Machine-learning estimates, not calculations

surrogate HSE06 hybrid DFT predicts that the Li$_{\mathrm{Hf}}$–S$_{\mathrm{O}}$ center in monoclinic ordered Hf$_{0.5}$Zr$_{0.5}$O$_2$ [Pc] (alloy with ordered site occupancy) has a binding energy (positive if they attract) (Li_Hf(-1) + S_O(+6) → Li_Hf–S_O(+5)) of 5.54 eV. ML-estimated HSE06 hybrid DFT predicts that the Sn$_{\mathrm{Zn}}$–Sr$_{\mathrm{Zn}}$ center in wurtzite ZnO has a binding energy (positive if they attract) (Sn_Zn(+1) + Sr_Zn(0) → Sn_Zn–Sr_Zn(+1)) of -0.03 eV. estimated HSE06 hybrid DFT predicts that the W$_{\mathrm{Hf}}$–Va$_{\mathrm{Hf}}$ center in ferroelectric orthorhombic HfO$_2$ (remark: shallow levels aren't counted) has a transition level below conduction band (+2/+1) of 5.12 eV. estimated HSE06 hybrid DFT gives the Cl$_{\mathrm{P}}$–Cl$_{\mathrm{P}}$ center in cubic GaP a binding energy (positive if they attract) (Cl_P(+1) + Cl_P(+1) → Cl_P–Cl_P(+2)) of 0.57 eV. ML-HSE06 hybrid DFT predicts that C migration by the interstitial mechanism in ZrO2 [P42/nmc] (tetragonal, charge 0) has a migration barrier of 1.97 eV. surrogate HSE06 hybrid DFT predicts that the F$_{\mathrm{O}}$–P$_{\mathrm{Al}}$ center in θ-Al$_2$O$_3$ [C2/m] (remark: shallow levels aren't counted) has a transition level above valence band (-1/-3) of 6.16 eV. ML-estimated HSE06 hybrid DFT gives the I$_{\mathrm{O}}$–Ni$_{\mathrm{i}}$ center in anatase TiO$_2$ [I4$_1$/amd] a binding energy (positive if they attract) (Fermi level at the conduction band's bottom) of 0.12 eV. ML-predicted HSE06 hybrid DFT predicts that the Al$_{\mathrm{Si}}$–P$_{\mathrm{Ge}}$ center in zinc-blende Si$_{0.5}$Ge$_{0.5}$ [F$\bar{4}$3m] (alloy with ordered site occupancy) has a binding energy (positive if they attract) (Al_Si(-1) + P_Ge(+1) → Al_Si–P_Ge(0)) of 0.73 eV. ML-HSE06 hybrid DFT predicts that the C$_{\mathrm{N}}$–Fe$_{\mathrm{i}}$ center in sinoite (Si$_2$N$_2$O) (remark: shallow levels aren't counted) has a transition level below conduction band (+1/0) of 4.44 eV. ML-HSE06 hybrid DFT predicts that Ga on C's site next to interstitial O in 3C-SiC [F-43m] has a binding energy (positive if they attract) (between neutral defects) of 0.67 eV. surrogate HSE06 hybrid DFT predicts that diffusion of interstitial lanthanum in wurtzite BeO (3+ charge state) has a migration barrier of 2.53 eV. surrogate HSE06 hybrid DFT gives the Ca$_{\mathrm{Ge}}$–Hf$_{\mathrm{Ge}}$ center in α-quartz GeO$_2$ [P3$_1$21] (remark: shallow levels aren't counted) a transition level above valence band (-1/-2) of 2.94 eV. ML-predicted HSE06 hybrid DFT predicts that the Br$_{\mathrm{O}}$–H$_{\mathrm{i}}$ center in monoclinic Ga$_2$O$_3$ has a binding energy (positive if they attract) (Br_O(+1) + H_i(+1) + 2 e⁻ → Br_O–H_i(0)) of -0.36 eV. estimated HSE06 hybrid DFT predicts that the Sc$_{\mathrm{Al}}$–Se$_{\mathrm{N}}$ center in wurtzite AlN (remark: shallow levels aren't counted) has a transition level above valence band (0/-1) of 5.57 eV. estimated HSE06 hybrid DFT gives the In$_{\mathrm{Sn}}$–Cu$_{\mathrm{i}}$ center in cassiterite (SnO$_2$) a binding energy (positive if they attract) (In_Sn(0) + Cu_i(+2) → In_Sn–Cu_i(+2)) of 1.18 eV. ML-predicted HSE06 hybrid DFT gives the Fe$_{\mathrm{Y}}$–Ge$_{\mathrm{Y}}$ center in cubic Y$_2$O$_3$ (remark: shallow levels aren't counted) a transition level above valence band (+1/0) of 2.81 eV.